# Properties predicted by machine learning for known or invented materials

When Sc2Ni3O6 (C2/m) is calculated with ML-r²SCAN, without spin-orbit coupling, over all directions, the electron band mass is 2.8 m_0.
We ran ML-r²SCAN+U on Cu4ZnV2O8 (P-4) and found that its hole effective mass is 6.7 m_0.
When InMnFe2(110) surface (P4/mmm) is calculated with ML-r²SCAN, the E_vac − EF is 4.27 eV.
We ran ML-r²SCAN+rVV10 with HSE06 band edges on the P vacancy (V_P) in ordered AlAs0.25P0.75 (Amm2) (in the growth that favours it most) (remark: further charges may be stable) and found that its defect formation energy with EF halfway between the VBM and CBM is 2.58 eV.
When Cu7PbZn7SrF32 (P2) is calculated with ML-r²SCAN+U, the estimated Eg is 2.37 eV.
When La2Pd4Pt2P (I4/mmm) is calculated with ML-r²SCAN, the bulk elastic modulus is 135 GPa.
When P63/mmc Zr(10-10) on Fm-3m NaCl(100) is calculated with ML-r²SCAN+rVV10 (remark: this method failed a lab check), the ideal work of separation (W_sep) is 0.62 J m⁻².
We ran ML-r²SCAN with HSE06's shift on glassy Bi2O3–TiO2 (35.1 mol% Bi2O3, 64.9 mol% TiO2) (remark: a learned potential made the glass; this method failed a lab check) and found that its estimated Tauc bandgap Eg is 3.61 eV.
We ran ML-r²SCAN+rVV10 with HSE06 band edges on Cd(0001) on YF3(010) (β-YF3 structure) and found that its n-type SBH is 3.36 eV.
When the Ga0.0625In0.9375As–Ga0.1875Al0.8125As heterointerface, pseudomorphic on InAs0.5625P0.4375(001) is calculated with ML-HSE06 + spin-orbit coupling (remark: this method failed a lab check), the valence-band edge of In0.9375Ga0.0625As above that of Al0.8125Ga0.1875As is 0.22 eV.
We ran ML-r²SCAN on TiMo on amorphous Al2O3 (remark: a learned potential made the glass; this method failed a lab check) and found that its effective work function (EWF) is 3.80 eV.
We ran ML-r²SCAN on WPbO4 (P2_1/c) and found that its ΔHf is -2.07 eV/atom.
We ran ML-r²SCAN on Cu4SrMgO8 (Cmmm) (temperature: 300) and found that its κL (avg., isotopically pure, 300 K, r2SCAN-BTE) is 12.2 W/mK.
When RbMgB3F12 (R3c) is calculated with ML-r²SCAN, the ΔHf is -3.30 eV/atom.
When the Ag0.5K0.5NbO3–SrZrO3 heterointerface, pseudomorphic on BaTi0.25Ge0.75O3(001) is calculated with an ML model of a dielectric-dependent hybrid + spin-orbit coupling (remark: this method failed a lab check), the conduction-band edge of SrZrO3 above that of K0.5Ag0.5NbO3 is 2.43 eV.
We ran ML-r²SCANh on AlBe2LiTe4 (I-42m) and found that its ΔHf is -0.67 eV/atom.